Surrogate-model predictions

Compound & Space group & System & Method & Remark & Result \\
\hline
alpha-Al2O3 & R-3c & Li on Al's site next to a vacancy of O & estimated HSE06 & shallow levels aren't counted & E(+1/0) - E_VBM 0.75 eV \\
silicon & - & complex of substitutional N and the K interstitial & ML-HSE06 & shallow levels aren't counted & E(+1/0) - E_VBM 0.14 eV \\
quartz (silica) & P3_221, trigonal & complex of a Sn-on-Si substitution and the C interstitial & ML-predicted HSE06 & shallow levels aren't counted & E(+2/+1) - E_VBM 2.08 eV \\
monoclinic ordered Hf0.5Zr0.5O2 & Pc, monoclinic & complex of a W-on-Hf substitution and an O vacancy, ordered alloy phase & ML-estimated HSE06 & - & Eb for W_Hf• + V_O•• → (W_Hf–V_O)••• (energy released on pairing) 0.13 eV \\
β-gallium oxide & C2/m, monoclinic & complex of a Nb-on-Ga substitution and the O self-interstitial & ML-estimated HSE06 & - & Eb for neutral pair from neutral constituents (energy released on pairing) 2.44 eV \\
gallium arsenide & - & complex of a Hf-on-Ga substitution and an In-on-Ga substitution & estimated HSE06 & - & Eb for Hf_Ga• + In_Ga× → (Hf_Ga–In_Ga)• (energy released on pairing) 0.01 eV \\
monoclinic zirconia & P2_1/c, monoclinic & complex of an As-on-O substitution and the H interstitial & ML-HSE06 & - & Eb for As_O••••••• + H_i• → (As_O–H_i)•••••••• (energy released on pairing) -0.79 eV \\
4H-SiC & P63mc & Bi on Si's site next to Ge on Si's site & ML-HSE06 & - & Eb for Bi_Si′ + Ge_Si× → (Bi_Si–Ge_Si)′ (energy released on pairing) -0.09 eV \\
gallium nitride & - & complex of a C-on-N substitution and a Si-on-N substitution & ML-HSE06 & - & Eb for C_N′ + Si_N′ → (C_N–Si_N)′′ (energy released on pairing) -0.37 eV \\
bixbyite indium oxide & Ia-3, cubic & complex of a Re-on-In substitution and a Sb-on-In substitution & ML-predicted HSE06 & - & Eb for neutral pair from neutral constituents (energy released on pairing) -0.22 eV \\
o-hafnium oxide & Pca2_1, orthorhombic & complex of a Mn-on-Hf substitution and a N-on-O substitution & estimated HSE06 & shallow levels aren't counted & E(−3/−4) - E_VBM 5.16 eV \\
cubic diamond (carbon) & - & complex of substitutional Al and the vanadium interstitial & surrogate HSE06 & shallow levels aren't counted & E(+1/0) - E_VBM 3.01 eV \\